These notes report only estimates from a machine-learned model of what the named methods would give, not calculations or measurements. Some random noise has been added.

Note that the ML-predicted HSE06 hybrid DFT binding energy (positive if they attract) (between neutral defects) for interstitial Al next to interstitial Pt in monoclinic ZrO2 (P21/c) is 0.05 eV.
When an interface holding N impurities at 3.0e14 cm⁻² between La(111) and B-terminated Ta2B(001) (remark: not checked against measurements) is treated with ML-predicted r2SCAN meta-GGA, the film-substrate work of separation (including relaxation, with the impurity remaining on the surface where it is more stable) is 2.47 J m-2.
Our ML-predicted r2SCAN meta-GGA estimate of the interface segregation energy for Os (hcp) on Si(111) with interstitial Li at the interface (remark: an idealized interface) is about -0.28 eV.
Here the best-site segregation energy for interstitial Ti at the interface of Gd5Si3 on Ge(111) (remark: an idealized interface) is given by ML-predicted r2SCAN meta-GGA as -3.74 eV.
For an interstitial Mo atom at an interface site in the Re (hcp)/Si(001) stack (remark: an idealized interface), we find the ML-predicted r2SCAN meta-GGA interface segregation energy (referenced to the dopant inside the semiconductor, negative if the best interface site attracts it) to be -1.9 eV.
ML-predicted r2SCAN meta-GGA predicts the segregation energy per atom (most stable interface position minus a position inside the semiconductor) for the Be/Ge(110) interface with substitutional In on the Ge site (remark: an idealized interface) to be -0.90 eV.
In the case of the interface between W(110) and quartz-structured SiO2(0001) containing a sheet density of 2.4e14 Cr atoms per cm² (remark: not checked against measurements), the relaxed work of adhesion from ML-predicted r2SCAN meta-GGA is 0.2 J m-2.
The ML-predicted HSE06 hybrid DFT functional places the binding energy (positive if they attract) (between neutral defects) for Sn replacing Ge complexed with an interstitial Mn atom in zinc-blende SiGe (chemically ordered alloy) at 0.5 eV.
The table lists the ML-predicted HSE06 hybrid DFT association energy (isolated defects minus complex) for neutral defects for a magnesium–indium defect pair (MgSi–InGe) in zinc-blende SiGe (an ordered alloy) as about 0.4 eV.
The value we adopt for the ML-predicted r2SCAN meta-GGA interface segregation energy (lowest-energy interface site minus semiconductor bulk site) of Hf at an interstitial site where V3Ge (relaxed from COD 1538974) meets Si(111) (remark: an idealized interface) is about -3.7 eV.
ML-predicted HSE06 hybrid DFT puts the E_b for neutral defects (energy released on pairing) for a nearest-neighbor Scᵢ–P_Si pair in zinc-blende SiGe (ordered alloy structure) at about 0.43 eV.
In ML-predicted r2SCAN meta-GGA, the interface segregation energy (lowest-energy interface site minus semiconductor bulk site) associated with the Os/Si(110) heterointerface hosting an extra Cl atom between lattice sites (remark: an idealized interface) is -1.5 eV.
In ML-predicted r²SCAN+rVV10, the relaxed interfacial work of separation associated with a layer of Fe(110) on a substrate of Sn-terminated Zr2SnC(0001) with Ti at 0.25 monolayer coverage sandwiched between them (remark: this method has passed no lab check, and failed one on pairs that react) is 2.6 J m-2.
We report the ML-predicted HSE06 hybrid DFT E$_{bind}$ (neutral defects, > 0 is attractive) for As on O's site next to La on Sc's site in cubic Sc2O3 (Ia-3) as about -0.3 eV.
The binding energy of the complex (neutral defects, positive = bound) that ML-predicted HSE06 hybrid DFT assigns to Ba replacing Ge paired with Nb replacing Si in zinc-blende SiGe (ordered alloy) is about 3.0 eV.
